{"formula": "InPO4 (010) on a PbS (110) substrate", "xc": "ML-r2SCAN+rVV10 with HSE06 band edges", "valence offset (film less substrate) [eV]": -3.40}
{"formula": "TiO2 (100) [P42/mnm] on a Lu2SiO5 (20-1) substrate", "xc": "ML-r2SCAN+rVV10 with HSE06 band edges", "valence offset (film less substrate) [eV]": 0.25}
{"formula": "P-3m1 SnS2(0001) on R-3m Ba3V2O8(01-12)", "xc": "ML-r2SCAN+rVV10 with HSE06 band edges", "valence offset (film less substrate) [eV]": -0.18}
{"formula": "GaAs (110) on a GaP (100) substrate, fit 2", "xc": "ML-r2SCAN+rVV10 with HSE06 band edges", "valence offset (film less substrate) [eV]": 0.48}
{"formula": "LiI (100) on a Mg3Sb2 (0001) substrate, fit 3", "xc": "ML-r2SCAN+rVV10 with HSE06 band edges", "valence offset (film less substrate) [eV]": -2.77}
{"formula": "WS2 (0001) on a CaAgAs (10-10) substrate", "xc": "ML-r2SCAN+rVV10 with HSE06 band edges", "valence offset (film less substrate) [eV]": -1.39}
{"formula": "Sr2B2O5 (101) on a Cu2O (110) substrate", "xc": "ML-r2SCAN+rVV10 with HSE06 band edges", "valence offset (film less substrate) [eV]": -2.62}
{"formula": "CuAlSe2 (110) on a trigonal SiO2 (10-11) substrate, fit 2", "xc": "ML-r2SCAN+rVV10 with HSE06 band edges", "valence offset (film less substrate) [eV]": 3.46}